Properties predicted by machine learning for real and hypothetical materials.

[ML-DFT (r2SCAN)] monoclinic PdCr3As4 (space group P2/m): ω_p = 3.79 eV
[ML-r2SCAN+rVV10 with HSE06 band edges] orthorhombic ZnCl2(010) with an orthorhombic ZrTe5(021) overlayer (remark: this method failed a lab check): n-type Schottky barrier height = 2.17 eV
[ML-r2SCAN+rVV10] cubic Ba3SnO(111)/cubic LaTe(100) (remark: this method failed a lab check): work of separation = 0.97 J m⁻²
[ML-r2SCAN+rVV10 with HSE06 band edges] orthorhombic MgBaO2 (space group Pnma), K_Ba center, at the chemical potential limit most favorable to the defect (remark: further charges may be stable): defect formation energy at mid-gap = -0.51 eV
[ML-r2SCAN+rVV10] LaAlO3(10−14) with an Ir(001) overlayer (remark: this method failed a lab check): work of separation = 1.76 J m⁻²
[ML-r2SCAN+rVV10] glassy TiO2-Bi2O3-La2O3 (17.4 mol% Bi2O3 and 11.6 mol% La2O3, balance TiO2) (remark: a learned potential made the glass): ρ = 5.99 g/cm3
[ML-DFT (r2SCAN)] CaB4Se7 (space group Pmn21), (010) surface: ionization potential = 5.15 eV
[ML-DFT (r2SCAN)] Pt2Te3/AlGaN2(10-10) metal-semiconductor junction: interfacial energy per unit area (γ_int) = 1.99 J m⁻²
[ML-r2SCAN+rVV10 with HSE06 band edges] P-4m2 Si3Ge(110) [diamond structure (100)] on Pcca BiGaO3(001): VBO (film − the substrate) = 2.14 eV
[ML-DFT (r2SCAN)] monoclinic Al4LaAsO6 (space group C2/m): modulus of rigidity = 56 GPa
[ML-DFT (r2SCAN)] monoclinic Ti5HfN5 (space group C2/m): electron-phonon resistivity at 300 K = 43.9 micro-ohm cm
[ML-DFT (r2SCAN)] orthorhombic SnMgSrSeF12 (space group Pmmm): predicted band gap = 4.86 eV
[ML-DFT (r2SCAN)] ErAgS2 (space group P212121): ΔE_f = -1.56 eV per atom
[ML-r2SCAN+rVV10 with HSE06 band edges] rhombohedral TiNb3O6(10-11) with an orthorhombic Mo2C(010) overlayer (remark: this method failed a lab check): n-type Schottky barrier height = 0.55 eV
[ML-DFT (r2SCAN)] tetragonal Ta4Zr3Sr8O24 (space group I4/mmm), (100) surface plane: surface energy σ = 1.23 J m⁻²
[ML-hybrid DFT (HSE06)] tetragonal Bi2Ca2Ba2O (space group I4/mmm), (211) surface plane, from the bulk band edges: ionization potential = 3.31 eV
[ML-DFT (r2SCAN)] TiSi/c-BN(001) metal-semiconductor junction: interfacial energy per unit area (γ_int) = 2.81 J m⁻²
[ML-DFT (r2SCAN)] La2Pr2Ni15Au (space group Pmc21): bulk modulus B_0 = 133 GPa
[ML-DFT (r2SCAN)] Pd in Ru at 550 K: ΔG_seg at grain boundaries = -0.39 eV
[ML-HSE06 with spin–orbit coupling] AlAs0.5625Sb0.4375–In0.5Ga0.5As heterointerface, pseudomorphic on AlP0.1875Sb0.8125(110) (remark: this method failed a lab check): CBO (second layer − the first layer) = -1.10 eV
[an ML model of an optimally tuned hybrid with spin-orbit coupling] rhombohedral NaLaO2 (space group R-3m): predicted band gap = 6.18 eV
[ML-r2SCAN+rVV10] monoclinic RhBa6As2I3 (space group C2/m): hole effective mass m_h* = 6.8 mₑ
[ML-r2SCAN+U and HSE06] rhombohedral NiSrF6 (space group R-3): ε_s = 6.32
[ML-hybrid DFT (HSE06)] Ca2Ti2O5Br2 (space group I4/mmm): ε_inf = 4.16
[ML-HSE06 with spin–orbit coupling] Al0.5625Ga0.4375P0.6875Sb0.3125–Si0.9375Sn0.0625 heterointerface, pseudomorphic on Si(001) (remark: this method failed a lab check): VBO (first layer − the second layer) = 0.23 eV
[ML-DFT (r2SCAN)] PdCoO2 on GaN(10-10): interfacial energy per unit area (γ_int) = -0.45 J m⁻²
[an ML model of a dielectric-dependent hybrid with spin–orbit coupling] AgNbO3/PbHf0.25Ge0.75O3 on LaAlO3(001) (remark: this method failed a lab check): CBO (second layer − the first layer) = 1.01 eV
[ML-DFT (r2SCAN)] fluorine in titanium at 800 K: ΔG_seg at grain boundaries = -0.15 eV
[ML-DFT (r2SCAN)] TiN/InAlP2(001) metal-semiconductor junction: interfacial energy per unit area (γ_int) = 1.54 J m⁻²
[ML-r2SCAN, quasi-harmonic to first order] Sr3V3As4Ir6W (space group P4mm): α_V/3 at room temperature (r2SCAN) = 9.1 ppm/°C
[ML-r2SCAN+rVV10] Ca(001) on HfGeO4(112) (scheelite structure) (remark: this method failed a lab check): work of separation = 2.60 J m⁻²
[ML-r2SCAN+rVV10 with HSE06 band edges] 4H-type SiC(10−10) with an Ag(001) overlayer: n-type Schottky barrier height = 1.75 eV